- Ta4Mo5 intermetallic (I4/mmm): ML-r²SCAN ωp 6.62 eV
- silver magnesium aluminum sulfide AgMg2AlS4 (I-42m), Mg-on-Al antisite (Mg_Al), at the allowed chemical potentials that minimize its formation energy: ML-r2SCAN with HSE06 band edges (remark: further charges may be stable) E_form (EF at midgap) 0.36 eV
- MgY3Mn4 intermetallic (R-3m): ML-r²SCAN ωp 2.32 eV
- sodium lanthanum cerium sulfide Na4LaCe3S8 (R-3m): ML-r2SCAN+rVV10 enthalpy of formation -2.11 eV per atom
- non-crystalline TeO2–TiO2 (79 mol% TeO2, 21 mol% TiO2): ML-r2SCAN+rVV10 (remark: a learned potential made the glass) formation energy E_f -1.53 eV per atom
- zinc silicon phosphide (I-42d), P-on-Zn antisite (P_Zn): ML-r2SCAN with HSE06 band edges (remark: further charges may be stable) trap level Et − Ev (0/+) 1.36 eV
- Fe2GaCu intermetallic (Fm-3m), (100) face: ML-r²SCAN F adsorption energy (r2SCAN) -1.15 eV
- yttrium carbonate (I213), Cr dopant on an Y site (Cr_Y): ML-r2SCAN with HSE06 band edges (remark: further charges may be stable) trap level Et − Ev (0/+) 1.95 eV